Surrogate-model predictions

4H-SiC (P63mc), Bi on Si's site next to N on C's site by surrogate HSE06 hybrid DFT → E_bind (> 0 is attractive) for (Bi_Si-N_C)•• formed from Bi_Si• + N_C• -0.47 eV